Estimated by a model fitted to DFT

Formula & Functional & Remark & Interfacial work of separation [J/m²] \\
\hline
interface between Ce (111) and TaN (10−11) (ε-TaN type) & estimated r2SCAN+rVV10 & this method has passed no lab check, and failed one on pairs that react & 3.51 \\
C2/m TaSb2(001) on Fm-3m Ni(111) & estimated r2SCAN+rVV10 & - & 3.81 \\
P63/mmc Mg(0001) on P4/mmm TaRu(101) & estimated r2SCAN+rVV10 & - & 2.63 \\
hexagonal WN (10-10)/orthorhombic Pt2Ge3 (100) stack & estimated r2SCAN+rVV10 & - & 1.62 \\
P21/m Ir4Si5(100) on Fm-3m Co(111) & estimated r2SCAN+rVV10 & - & 3.24 \\
interface between Ir (001) and cubic perovskite-structured SrVO3 (110) & estimated r2SCAN+rVV10 & this method has passed no lab check, and failed one on pairs that react & 1.79 \\
cubic K (110)/orthorhombic Nb2B3 (010) stack & estimated r2SCAN+rVV10 & - & 0.73 \\
interface between Bi (0001) and scheelite-structured HfGeO4 (001) & estimated r2SCAN+rVV10 & this method failed a lab check: a work of adhesion's change between two substrates & 0.28 \\
tetragonal ZrO2 (100)/orthorhombic NaAlF4 (010) stack & estimated r2SCAN+rVV10 & - & 1.31 \\
cubic Ni (111)/orthorhombic FeSe2 (001) stack & estimated r2SCAN+rVV10 & this method failed a lab check: work of separation & 2.6 \\
cubic Au (110)/tetragonal Ba2ZrS4 (001) stack & estimated r2SCAN+rVV10 & this method failed a lab check: work of separation & 1.06 \\
hexagonal AlN (0001)A/cubic Cu2O (111) stack & estimated r2SCAN+rVV10 & - & 2.56 \\
I4/m Nb5Se4(110) on Pm-3m YPt3(110) & estimated r2SCAN+rVV10 & - & 2.38 \\
P-42m AgIn5Se8(001) on Fm-3m SrS(100) & estimated r2SCAN+rVV10 & - & 0.55 \\
rhombohedral RbYS2 (0001)/rhombohedral RbTbSe2 (11-20) stack & estimated r2SCAN+rVV10 & - & 0.28 \\
cubic HoS (100)/monoclinic InTaO4 (110) stack & estimated r2SCAN+rVV10 & this method failed a lab check: work of separation & 1.75 \\
hexagonal AgCoO2 (0001)/rhombohedral RhF3 (0001) stack & estimated r2SCAN+rVV10 & - & 2.36 \\
cubic Mg2Si (111)/tetragonal BaHBr (001) stack & estimated r2SCAN+rVV10 & - & 0.22 \\
TiSi2 (010) [Fddd]/tetragonal LaSF (001) stack & estimated r2SCAN+rVV10 & this method failed a lab check: work of separation & 1.07 \\
cubic Cu (100)/W (110) [Im-3m] stack & estimated r2SCAN+rVV10 & - & 4.58 \\
trigonal CaMg2Sb2 (0001)/tetragonal Pb2ZrTiO6 (110) [perovskite (100)] stack & estimated r2SCAN+rVV10 & - & 1.33 \\
cubic TiN (100)/tetragonal LuPO4 (110) stack & estimated r2SCAN+rVV10 & this method failed a lab check: work of separation & 0.82 \\
Fm-3m Rh(110) on Pbam Ru5Si3(110) & estimated r2SCAN+rVV10 & - & 4.93 \\
monoclinic Co2Al9 (001)/cubic LiAlGe (110) stack & estimated r2SCAN+rVV10 & this method failed a lab check: work of separation & 1.81 \\
orthorhombic SnS (100)/tetragonal LaCuOSe (100) stack & estimated r2SCAN+rVV10 & - & 0.66 \\
I4/mmm In(001) on I4/mmm La2O2Te(103) & estimated r2SCAN+rVV10 & this method failed a lab check: work of separation & 0.63 \\
tetragonal FeNi (001)/hexagonal ScB2 (11-20) stack & estimated r2SCAN+rVV10 & - & 4.22 \\
cubic LaH2 (111)/tetragonal Ba2ZnN2 (101) stack & estimated r2SCAN+rVV10 & this method failed a lab check: work of separation & 1 \\
cubic NiAl (111)/TiSi2 (010) [Cmcm] stack & estimated r2SCAN+rVV10 & - & 4.03 \\
hexagonal ScB2 (11-20)/trigonal Mg3Sb2 (10-11) stack & estimated r2SCAN+rVV10 & this method failed a lab check: work of separation & 1.72 \\
tetragonal InGaAs2 (100) [zincblende (110)]/orthorhombic PrScO3 (001) stack & estimated r2SCAN+rVV10 & - & 1.3 \\
orthorhombic CuTe (001)/cubic Co2FeAl (110) stack & estimated r2SCAN+rVV10 & - & 1.33 \\